Estimates for ideal, clean interfaces

We ran estimated r2SCAN+rVV10 on NaCl(110) (Fm3̄m) covered by Hf₃AlN(001) (Cmcm) (remark: this method failed a lab check: work of separation) and found that its work of separation is 0.7 J/m².
We ran estimated r2SCAN+rVV10 on B₆As(011̄2) (R3̄m) covered by Ti₂AlC(0001) (P6₃/mmc) (remark: this method failed a lab check: work of separation) and found that its work of separation is 5 J/m².
When Nb(110) on Ta-ended Ta2N(10−11) (ε-Fe2N structure) is calculated with estimated r2SCAN+rVV10 (remark: this method has passed no lab check, and failed one on pairs that react), the work of separation is 4.5 J/m².
When a film of Ca(111) on Ru-terminated RuSi(111) (caesium chloride type) is calculated with estimated r2SCAN+rVV10 (remark: this method has passed no lab check, and failed one on pairs that react), the work of separation is 2.7 J/m².
We ran estimated r2SCAN+rVV10 on P-3m1 TiSe2(0001) on P4/mmm MnIr(110) and found that its work of separation is 1.7 J/m².
We ran estimated r2SCAN+rVV10 on RuSb₂(110) (Pnnm) covered by Co₂MnSi(110) (Fm3̄m) (remark: this method failed a lab check: work of separation) and found that its work of separation is 2 J/m².
When Cmcm YGe(010) on Fd-3m Ge(111) is calculated with estimated r2SCAN+rVV10 (remark: this method failed a lab check: work of separation), the work of separation is 2 J/m².
We ran estimated r2SCAN+rVV10 on Ba₃P₁₄(010) (P2₁/c) covered by Hf₂S(101̄2) (P6₃/mmc) (remark: this method failed a lab check: work of separation) and found that its work of separation is 2.1 J/m².
We ran estimated r2SCAN+rVV10 on RuAl(100) (Pm3̄m) covered by W₂B(001) (I4/mcm) and found that its work of separation is 6.3 J/m².
We ran estimated r2SCAN+rVV10 on PbCl₂(100) (Pnma) covered by Ti₃InN(100) (Pm3̄m) (remark: this method failed a lab check: work of separation) and found that its work of separation is 1.5 J/m².
When CsCuO(110) (Cmcm) covered by Ag₃Sn(001) (Pmmn) is calculated with estimated r2SCAN+rVV10 (remark: this method failed a lab check: work of separation), the work of separation is 0.5 J/m².
We ran estimated r2SCAN+rVV10 on Cu₂WS₄(001) (I4̄2m) covered by Mo₂B(101) (I4/mcm) (remark: this method failed a lab check: work of separation) and found that its work of separation is 1.8 J/m².
We ran estimated r2SCAN+rVV10 on RbHoS₂(0001) (R3̄m) covered by Ba₂Nb₅O₉(001) (P4/mmm) (remark: this method failed a lab check: work of separation) and found that its work of separation is 0.4 J/m².
When RhSi(110) (P2₁3) covered by W(110) (Im3̄m) is calculated with estimated r2SCAN+rVV10, the work of separation is 4.1 J/m².
When V₃Ge(110) (Pm3̄n) covered by HoMg(110) (Pm3̄m) is calculated with estimated r2SCAN+rVV10, the work of separation is 3.1 J/m².
We ran estimated r2SCAN+rVV10 on BaSiN₂(010) (Cmce) covered by InF₃(011̄2) (R3̄c) and found that its work of separation is 0.8 J/m².
We ran estimated r2SCAN+rVV10 on Ni₂In₃(011̄1) (P3̄m1) covered by YCo₅(112̄1) (P6/mmm) and found that its work of separation is 2.8 J/m².
We ran estimated r2SCAN+rVV10 on Pm-3m ScRh3(111) on Fm-3m PbF2(111) (remark: this method failed a lab check: work of separation) and found that its work of separation is 1.3 J/m².
We ran estimated r2SCAN+rVV10 on NaYS₂(101̄4) (R3̄m) covered by CaZrO₃(010) (Pnma) and found that its work of separation is 1.7 J/m².
We ran estimated r2SCAN+rVV10 on Co(100) (Fm3̄m) covered by Ni₂B(211) (I4/mcm) and found that its work of separation is 4.3 J/m².
When AlInN₂(010) (Pmc2₁) [wurtzite (10-10)] covered by Pt₃Ge(101) (I4/mcm) is calculated with estimated r2SCAN+rVV10 (remark: this method failed a lab check: work of separation), the work of separation is 2.5 J/m².
When Sn₂S₃(001) (Pnma) covered by TaS₂(0001) (P6₃/mmc) is calculated with estimated r2SCAN+rVV10 (remark: this method failed a lab check: work of separation), the work of separation is 0.3 J/m².
When I4/mcm Mo5Si3(110) on C2/m ZnV2O6(10-1) is calculated with estimated r2SCAN+rVV10 (remark: this method failed a lab check: work of separation), the work of separation is 2 J/m².
When ZnSnP₂(100) (I4̄2d) covered by Mo₂B(001) (I4/mcm) is calculated with estimated r2SCAN+rVV10 (remark: this method failed a lab check: work of separation), the work of separation is 3.3 J/m².